ML-r2SCAN gives Ga2Ru2SrB [P4/mmm, No. 123] a ρ(300 K) of 26 uOhm cm.